Calculated results with some random noise added

approximate HSE06 gives In on Hf's site next to In on Hf's site in monoclinic HfO2 (P21/c) a binding energy (positive if they attract) (between neutral defects) of 1.22 eV.